Estimates for ideal, clean interfaces

With estimated r2SCAN+rVV10, we obtain for a tetragonal BiOF(001)/tetragonal ZnAl₂Se₄(001) stack a work of separation per unit area of 0.6 J/m2.
Calculations on a cubic NbFeSb(110)/cubic Cs₂SnCl₆(110) stack with estimated r2SCAN+rVV10 yield a work of separation per unit area of 1.49 J/m2.
With estimated r2SCAN+rVV10, we obtain for I4/mcm Ni2B(211) on Fd-3m MgCu2(110) a work of separation per unit area of 3.45 J/m2.
With estimated r2SCAN+rVV10, we obtain for a cubic AlSb(100)/tetragonal CdSnAs₂(100) stack a work of separation per unit area of 1.46 J/m2.
With estimated r2SCAN+rVV10, we obtain for a cubic Ho₂O₃(110)/cubic AlP(110) stack a work of separation per unit area of 1.93 J/m2.
With estimated r2SCAN+rVV10, we obtain for a cubic PrMg(110)/tetragonal Pt₂Si(101) stack a work of separation per unit area of 3.08 J/m2.
With estimated r2SCAN+rVV10, we obtain for a hexagonal AlN(0001)A/rhombohedral B₆P(0001) stack a work of separation per unit area of 5.23 J/m2.
With estimated r2SCAN+rVV10, we obtain for a tetragonal FePt(100)/orthorhombic Ag₂SO₄(111) stack (remark: this method failed a lab check: work of separation) a work of separation per unit area of 1.43 J/m2.
Calculations on I4/mmm Pt2Si(101) on P63/mcm Y5Si3(10-10) with estimated r2SCAN+rVV10 yield a work of separation per unit area of 3.32 J/m2.
Calculations on a TiSi₂(111) [Fddd]/cubic LaSb(100) stack with estimated r2SCAN+rVV10 yield a work of separation per unit area of 1.37 J/m2.
Calculations on Pm-3m TbHg(100) on Cmcm YSi(001) with estimated r2SCAN+rVV10 yield a work of separation per unit area of 2.14 J/m2.
With estimated r2SCAN+rVV10, we obtain for a cubic PdCu₃(110)/4H SiC(112̄0) stack (remark: this method failed a lab check: work of separation) a work of separation per unit area of 2.81 J/m2.